monoclinic YP2Pt2N3 in C2/m; ML-DFT-r2SCAN; vibrational free energy at 200 K 56.7 meV/atom